Estimates, from a fitted model

# ML-estimated atomic volume [Å³]; ML-estimated Young's modulus [GPa]; ML-estimated Debye temperature [K]; ML-estimated formation enthalpy [eV/atom]; ML-estimated compression modulus [GPa]
Ca2MnFeO5 = 12.12, 148, 484, -2.55, 133
FeK3F6 = 16.42, 43.4, 327, -2.91, 38.4
La6N3ClO4 = 18.58, 113, 304, -2.84, 92
As7BiO19 (P-6c2) = 13.13, 103, 385, -1.37, 71
ZrP22 = 20.3, 62, 362, -0.15, 31.6
CdH6V2SeNCl = 12.77, 41.7, 275, -0.45, 32.0
SnNb2O7 (C2/c) = 11.96, 191, 478, -2.56, 154
Zr2N2Se = 15.14, 200, 455, -1.88, 157
Ag14Tl5Se10 (C2/m) = 23.1, 30.9, 134, -0.20, 41.2
Al2Gd2C3 = 14.70, 199, 459, -0.50, 123
NiH7C5NCl2O2 = 11.36, 25.1, 308, -0.41, 17.6
In2Na3P3S12 = 23.5, 30.5, 231, -0.76, 23.8
CrCaBO4 = 10.59, 181, 640, -2.86, 134
CrSmLiF6 (P6_322) = 12.92, 77, 373, -3.53, 65
Pd2Sc = 16.46, 142, 289, -0.84, 147
BaHOF = 14.86, 50, 261, -2.78, 44.8